B₂F₄ [Pbca] by ML-DFT-HSE06 -> estimated energy gap 5.91 eV
barium selenide (Ba₃Se₄) [C2/m] by ML-G0W0 with spin-orbit coupling -> estimated energy gap 2.73 eV
cesium thallium thorium sulfide (Cs₂Tl₂ThS₄) [Pnnm] by ML-DFT-HSE06 -> estimated energy gap 2.22 eV
C4H6N2OS [P212121] by ML-DFT-HSE06 -> estimated energy gap 4.82 eV
Zr₃GeO₈ [I-42m] by ML-PBE0 -> estimated energy gap 6.61 eV
calcium aluminum oxide (CaAl₂O₄) [P4₁22] by ML-HSEsol -> estimated energy gap 6.09 eV
Sb₈Mo₇Se₁₄S₁₂ [P1] by ML-G0W0 with spin-orbit coupling -> estimated energy gap 1.08 eV
SnIn₅Sb₃Se [C222₁] by ML-DFT-HSE06 -> estimated energy gap 0.21 eV
CdSb₂Se₂S₂ [R-3m] by ML-HSEsol -> estimated energy gap 0.74 eV
Sn₂Sc₂Ra₅O₁₁F₂ [I4/mmm] by ML-DFT-HSE06 -> estimated energy gap 4.23 eV
Ba2Ga2SiSnH2 [Cmc21] by ML-DFT-HSE06 -> estimated energy gap 0.69 eV
Sc2Al2Te6WSe2 [Ama2] by ML-G0W0 with spin-orbit coupling -> estimated energy gap 1.14 eV
K3RbPu8Mn4O32 [P21/c] by ML-DFT-HSE06 -> estimated energy gap 1.87 eV
Na2BSO4F3 [P-1] by ML-DFT-HSE06 -> estimated energy gap 8.17 eV
BiNO₆Se [P-1] by ML-DFT-HSE06 -> estimated energy gap 4.37 eV
HgCdZnSe₃HCl [Pm] by ML-HSE06+D3 -> estimated energy gap 1.78 eV
RbInSnBr6 [P312] by ML-DFT-HSE06 -> estimated energy gap 2.90 eV
C₄H₁₂AuN [P4/nmm] by ML-DFT-HSE06 -> estimated energy gap 3.94 eV
scandium selenide (Sc₆Se₅) [Cmc2₁] by ML-DFT-HSE06 -> estimated energy gap 0.00 eV
Pt₃Tl₇Na₂KI₂₂ [P2₁/c] by ML-DFT-HSE06 -> estimated energy gap 1.61 eV
KLuSiS4 [P21] by ML-DFT-HSE06 -> estimated energy gap 3.94 eV
LiCrV(AsO4)2F2 [P1] by ML-DFT-HSE06 -> estimated energy gap 2.42 eV
Th₄CN₃ [Pm-3m] by ML-HSEsol -> estimated energy gap 0.00 eV
Na₂Pr₄O₂Au₉ [P2₁/m] by ML-DFT-HSE06 (remark: 4f levels left out) -> estimated energy gap 0.00 eV
gallium tin oxide (Ga₂Sn₂O₅) [P2/c] by ML-DFT-HSE06 -> estimated energy gap 2.71 eV
SbAsSeSN2 [P-1] by ML-DFT-HSE06 -> estimated energy gap 2.02 eV
BiRbSiS₄ [P-3m1] by ML-DFT-HSE06 -> estimated energy gap 2.42 eV
potassium lithium scandium fluoride (K₂LiSc₃F₁₂) [R-3m] by ML-DFT-HSE06 -> estimated energy gap 8.70 eV
TaSi4N4O4 [R3] by ML-DFT-HSE06 -> estimated energy gap 1.69 eV
lead vanadium fluoride (PbVF₆) [P-1] by ML-DFT-HSE06 -> estimated energy gap 3.09 eV
ZnSr₂TeO₆ [I4/m] by ML-DFT-HSE06 -> estimated energy gap 3.45 eV
Cr2As3P [Cm] by ML-DFT-HSE06 -> estimated energy gap 0.00 eV